Machine-learning estimates, not calculations

## ferroelectric orthorhombic HfO<sub>2</sub>, vacant oxygen site neighboring arsenic substituting for hafnium
ML-hybrid DFT (HSE06) results
binding energy E<sub>b</sub> (n-type limit, E<sub>F</sub> = E<sub>c</sub>, positive means attraction): 0.97 eV

## hexagonal La2O3 [P-3m1], As on O's site next to C on La's site
estimated hybrid DFT (HSE06) results
binding energy E<sub>b</sub> (As<sub>O</sub>′ + C<sub>La</sub>′ → (As<sub>O</sub>–C<sub>La</sub>)′′, positive means attraction): 2.21 eV

## theta-Al<sub>2</sub>O<sub>3</sub>, phosphorus substituting for aluminum neighboring chlorine substituting for oxygen
ML-hybrid DFT (HSE06) results
binding energy E<sub>b</sub> (Cl<sub>O</sub><sup>•</sup> + P<sub>Al</sub><sup>••</sup> → (Cl<sub>O</sub>–P<sub>Al</sub>)<sup>•••</sup>, positive means attraction): -0.92 eV

## zinc-blende SiGe [F-43m], Fe on Si's site next to S on Si's site, an ordered alloy
ML-estimated hybrid DFT (HSE06) results
binding energy E<sub>b</sub> (Fe<sub>Si</sub><sup>×</sup> + S<sub>Si</sub><sup>••</sup> → (Fe<sub>Si</sub>–S<sub>Si</sub>)<sup>••</sup>, positive means attraction): 0.14 eV

## 4H-SiC, nitrogen at an interstitial site neighboring boron substituting for silicon
ML-estimated hybrid DFT (HSE06) results
remark: shallow levels aren't counted
trap level E<sub>t</sub> − E<sub>v</sub> (2+/+): 0.27 eV

## h-BN [P6<sub>3</sub>/mmc], manganese at an interstitial site neighboring a vacant nitrogen site
ML-hybrid DFT (HSE06) results
remark: shallow levels aren't counted
trap level E<sub>t</sub> − E<sub>v</sub> (0/-): 4.76 eV

## cubic MgO [Fm-3m], carbon substituting for oxygen neighboring barium substituting for magnesium
estimated hybrid DFT (HSE06) results
binding energy E<sub>b</sub> (Ba<sub>Mg</sub><sup>×</sup> + C<sub>O</sub><sup>••••••</sup> → (Ba<sub>Mg</sub>–C<sub>O</sub>)<sup>••••••</sup>, positive means attraction): 1.63 eV

## cubic CoSi<sub>2</sub> [Fm-3m], vacancy-assisted diffusion of substitutional oxygen on silicon sites, fluorite-type
ML-DFT (r2SCAN) results
migration barrier: 2.13 eV